Estimates for ideal, clean interfaces

| formula | functional | remark | work of separation [J/m²] |
|---|---|---|---|
| P63/mmc Pt2B(10-10) on Pnma BaI2(001) | surrogate r2SCAN+rVV10 | this method failed a lab check: work of separation | 0.61 |
| nickel ditelluride (0001) (P-3m1)/SmSI (0001) (R-3m) interface | surrogate r2SCAN+rVV10 | this method failed a lab check: work of separation | 0.22 |
| Pm-3m HoHg(110) on Cmc21 Si2N2O(110) | surrogate r2SCAN+rVV10 | this method failed a lab check: work of separation | 2.5 |
| PrMg2 (100) (Fd-3m)/PtCoO2 (11-20) (R-3m) interface | surrogate r2SCAN+rVV10 | - | 3.68 |
| LaCu2 (0001) (P6/mmm)/PrPt2 (111) (Fd-3m) interface | surrogate r2SCAN+rVV10 | - | 2.81 |
| K(110) on MgWO4(010) (wolframite structure) | surrogate r2SCAN+rVV10 | this method failed a lab check: a work of adhesion's change between two substrates | 0.56 |
| hafnium silicate (101) (I4_1/amd)/boron phosphate (100) (I-4) interface | surrogate r2SCAN+rVV10 | - | 0.42 |
| Pm-3m SrHg(111) on Pm-3m TiIr3(111) | surrogate r2SCAN+rVV10 | - | 2.59 |
| PdHg (110) (P4/mmm)/titanium disilicide (021) (Cmcm) interface | surrogate r2SCAN+rVV10 | - | 2.26 |
| Pnma Cr3C2(101) on Im-3m Fe(110) | surrogate r2SCAN+rVV10 | - | 4.89 |
| Pd3Te2 (010) (Cmcm)/LaCd (100) (Pm-3m) interface | surrogate r2SCAN+rVV10 | - | 3.17 |
| nickel monoaluminide (110)/Al-terminated Ti2AlN (0001) | surrogate r2SCAN+rVV10 | this method has passed no lab check, and failed one on pairs that react | 2.98 |